Surrogate-model predictions

| crystal | method | remark | work of separation [J/m²] |
|---|---|---|---|
| monoclinic bismuth dioxide (001) covered by tetragonal CaZnF$_{4}$ (101) | estimated r²SCAN+rVV10 | - | 0.9 |
| cobalt (0001)/B-terminated aluminium diboride-type yttrium diboride (0001) interface | estimated r²SCAN+rVV10 | this method has passed no lab check, and failed one on pairs that react | 5.6 |
| tetragonal strontium disulfide (001) covered by hexagonal zirconium (10$\bar{1}$1) | estimated r²SCAN+rVV10 | this method failed a lab check: work of separation | 3.5 |
| cubic scandium nitride (100) covered by cubic aluminum phosphide (110) | estimated r²SCAN+rVV10 | - | 0.8 |
| tetragonal thorium oxytelluride (001) covered by cubic LiGa (100) | estimated r²SCAN+rVV10 | this method failed a lab check: work of separation | 0.4 |
| cubic YPt$_{2}$ (110) covered by orthorhombic Cr$_{3}$C (011) | estimated r²SCAN+rVV10 | - | 4.2 |
| rhombohedral alumina (0001) covered by hexagonal Sc$_{5}$Ge$_{3}$ (0001) | estimated r²SCAN+rVV10 | this method failed a lab check: work of separation | 2.4 |
| cubic lead sulfide (111) covered by trigonal platinum ditelluride (0001) | estimated r²SCAN+rVV10 | this method failed a lab check: work of separation | 0.4 |
| orthorhombic ruthenium diboride (110) covered by cubic SrMg (100) | estimated r²SCAN+rVV10 | - | 2.5 |
| orthorhombic Bi$_{2}$GeO$_{5}$ (100) covered by cubic Ti$_{3}$AlN (100) | estimated r²SCAN+rVV10 | this method failed a lab check: work of separation | 3.3 |
| hexagonal titanium (0001) covered by cubic thorium monophosphide (100) | estimated r²SCAN+rVV10 | - | 2.7 |
| monoclinic tantalum diantimonide (20$\bar{1}$) covered by rhombohedral diyttrium carbide (10$\bar{1}$4) | estimated r²SCAN+rVV10 | - | 2.2 |